Properties predicted by machine learning for real and hypothetical materials (not simulated directly).

Formula & Symmetry & Method & Remark & Minimum lattice thermal conductivity [W/(m K)] \\
\hline
NiPdLiIn & Pmmm, #47 & ML-DFT-r2SCAN & probably metallic, and in good metals electrons carry most of the heat & 0.9 \\
KV$_{3}$O$_{3}$ & Pc, #7 & ML-DFT-r2SCAN & probably metallic, and in good metals electrons carry most of the heat & 1.3 \\
AgCuZnGeTe$_{4}$ & Pnnm, #58 & ML-r²SCAN+rVV10 & - & 0.42 \\
Rb4PaAg2Te5 & P63/mmc & ML-r²SCAN+rVV10 & - & 0.30 \\
Nb2SiN & P63/mmc & ML-DFT-r2SCAN & probably metallic, and in good metals electrons carry most of the heat & 1.4 \\
Ag2CrSe2 & P-3m1 & ML-r²SCAN+U & probably metallic, and in good metals electrons carry most of the heat & 0.48 \\
Ta$_{3}$Au$_{7}$ & C2/m, #12 & ML-DFT-r2SCAN & probably metallic, and in good metals electrons carry most of the heat & 0.58 \\
MnW$_{2}$Mo & Immm, #71 & ML-DFT-r2SCAN & probably metallic, and in good metals electrons carry most of the heat & 1.0 \\
Cu$_{8}$Au$_{2}$Ga & P$\bar{1}$, #2 & ML-DFT-r2SCAN & probably metallic, and in good metals electrons carry most of the heat & 0.80 \\
Ba$_{2}$Co$_{2}$Ge$_{6}$Ru$_{7}$ & P3m1, #156 & ML-DFT-r2SCAN & probably metallic, and in good metals electrons carry most of the heat & 0.78 \\
AgCa2Pd3 & P4/mmm & ML-DFT-r2SCAN & probably metallic, and in good metals electrons carry most of the heat & 0.60 \\
CuSbAs & P2$_{1}$3, #198 & ML-DFT-r2SCAN & - & 0.67 \\